Neural-network predictions for known or invented materials (not calculations):

## cubic magnesium sulfide (100)/antifluorite potassium telluride (110) stack, coincidence cell 2
ML-r²SCAN+rVV10 results
remark: this method failed a lab check
separation work: 0.28 J m⁻²

## orthorhombic Ti3B4(001)/orthorhombic Ca3SiO(110) stack, coincidence cell 3
ML-r²SCAN+rVV10 results
remark: this method failed a lab check
separation work: 1.36 J m⁻²